Surrogate-model predictions

4H-SiC, vacancy on the silicon site beside indium in place of one carbon atom; ML-HSE06 (remark: shallow levels aren't counted); position of the -2/-3 level above the VBM 3.03 eV
α-Al2O3, Cl_O-Na_i pair; ML-predicted HSE06 (remark: shallow levels aren't counted); +2/0 ionization level above the VBM 6.95 eV